Values estimated by a neural network for known or invented materials.

ZrTa2C3 in P-3m1, trigonal, (0001) surface by ML-DFT (r2SCAN) → surface energy 3.58 J/m²
SrGa in Cmcm, (111) surface by ML-r2SCAN+rVV10 → surface energy 0.70 J/m²
CaTe5 in P6/mmm, hexagonal, (30-31) surface by ML-DFT (r2SCAN) → surface energy 0.15 J/m²
Pa4SiN3 in C2, (210) surface by ML-DFT (r2SCAN) → surface energy 1.53 J/m²
Na3LiCd4Al4P8 in P1, triclinic, (-1 2 2) surface by ML-DFT (r2SCAN) → surface energy 0.62 J/m²
Ca2Si in P4/n, (120) surface by ML-DFT (r2SCAN) → surface energy 0.76 J/m²
F3Nb6N4 in P-6m2, hexagonal, (0001) surface by ML-DFT (r2SCAN) → surface energy 0.06 J/m²
AgTaS3 in Pnma, orthorhombic, (1 0 1) surface by ML-DFT (r2SCAN) → surface energy 0.20 J/m²